1. Zr2VRh5 (space group Pbam): ML-PBEsol + SOC electron-phonon resistivity at 300 K 44 μΩ·cm
2. InGaAsP (space group Cc), (010) slab, from the bulk band edges: ML-HSE VBM depth below vacuum 5.4 eV
3. Bi$_{2}$NiMnO$_{6}$ (space group C2/c), temp. 300 K: ML-r²SCAN+U k$_{L}$ (no isotope scattering) 2.6 W/(m·K)
4. Ba$_{3}$Cd$_{2}$GeOs$_{2}$O$_{12}$ (space group Fm$\bar{3}$m): ML-r²SCAN predicted band gap 0.9 eV